{"compound": "LaCuSe2", "space_group": "P2_1/c", "system": "F_Se, in the growth limit that most favours this defect", "method": "ML-r²SCAN with HSE06 band edges", "remark": "further charges may be stable", "formation energy with Fermi level in mid gap [eV]": 1.7}